crystal  functional  remark  valence band offset Ev(first layer) − Ev(second layer) [eV]
Hg0.5625Cd0.4375S0.625Se0.375/Al0.5In0.5As heterostructure, strained to InP (001)  ML-HSE06+SOC  this method failed a lab check  -0.4
Si0.8125Ge0.15625Sn0.03125/ZnS0.375Se0.3125Te0.3125 heterostructure, strained to GaAs (001)  ML-HSE06+SOC  this method failed a lab check  0.6
In0.875Ga0.125As0.75P0.25/InAs heterostructure, strained to GaAs (001)  ML-HSE06+SOC  this method failed a lab check  -0.2
Si0.21875Ge0.78125/In0.5Al0.1875Ga0.3125As0.8125P0.1875 on Si0.78125Ge0.21875(001)  ML-HSE06+SOC  this method failed a lab check  0.4
MgTe/Mg0.6875Zn0.3125Te heterostructure, strained to MgSe0.1875Te0.8125 (110)  ML-HSE06+SOC  this method failed a lab check  -0.3
Ga0.75In0.25As/Cd0.375Hg0.625S heterostructure, strained to InAs (001)  ML-HSE06+SOC  this method failed a lab check  0.8
InP/MgSe heterostructure, strained to InP (001)  ML-HSE06+SOC  this method failed a lab check  1.3
Ga0.5In0.5As/In0.0625Al0.4375Ga0.5As heterostructure, strained to GaAs (001)  ML-HSE06+SOC  this method failed a lab check  0.4
CdSe0.125Te0.875/Cd0.125Mg0.875Te on CdTe(001)  ML-HSE06+SOC  this method failed a lab check  0.5
MgSe0.6875S0.3125/In0.1875Al0.5Ga0.3125As heterostructure, strained to InP (001)  ML-HSE06+SOC  this method failed a lab check  -1.8
CdTe/CdTe0.625Se0.375 heterostructure, strained to Zn0.0625Mg0.9375Te (001)  ML-HSE06+SOC  this method failed a lab check  0.2
In0.4375Al0.5Ga0.0625P/AlP0.25As0.75 heterostructure, strained to Zn0.5625Cd0.4375Se (110)  ML-HSE06+SOC  this method failed a lab check  -0.1